Estimates for ideal, clean interfaces

When Nb(110) grown on BaSe3(100) is calculated with estimated r2SCAN+rVV10 (remark: this method failed a lab check: work of separation), the interface separation energy is 3.48 J/m^2.

We ran estimated r2SCAN+rVV10 on C2/m Ga2O3(100) on R-3 Ba2BiSbO6(01-12) and found that its interface separation energy is 1.1 J/m^2.

We ran estimated r2SCAN+rVV10 on InGaP2(100) [zincblende (110)] grown on GaP(100) and found that its interface separation energy is 0.98 J/m^2.

We ran estimated r2SCAN+rVV10 on ZrGe2(010) grown on SrZnF4(001) (remark: this method failed a lab check: work of separation) and found that its interface separation energy is 1.18 J/m^2.

We ran estimated r2SCAN+rVV10 on CuS(0001) grown on Si(110) (remark: this method failed a lab check: work of separation) and found that its interface separation energy is 1.56 J/m^2.

When LaZn5(10-10) grown on tetragonal PbTiO3(100) is calculated with estimated r2SCAN+rVV10 (remark: this method failed a lab check: work of separation), the interface separation energy is 2.2 J/m^2.

We ran estimated r2SCAN+rVV10 on Cr5B3(101) grown on ZnO(11-20) (remark: this method failed a lab check: work of separation) and found that its interface separation energy is 2.78 J/m^2.

We ran estimated r2SCAN+rVV10 on the fluorite-structured SrF2(110)–Al(001) interface (remark: this method failed a lab check: a work of adhesion's change between two substrates) and found that its work of interfacial separation per unit area is 0.42 J/m^2.

When I4/mcm Cr5B3(001) on P63/mmc Zn(10-10) is calculated with estimated r2SCAN+rVV10, the interface separation energy is 3.93 J/m^2.

When P-6m2 MoC(10-10) on Cmcm LaRh(111) is calculated with estimated r2SCAN+rVV10, the interface separation energy is 3.43 J/m^2.

We ran estimated r2SCAN+rVV10 on Ti(10-11) grown on CdSiAs2(110) (remark: this method failed a lab check: work of separation) and found that its interface separation energy is 2.89 J/m^2.

We ran estimated r2SCAN+rVV10 on BaO(100) grown on Na2S5(011) and found that its interface separation energy is 0.36 J/m^2.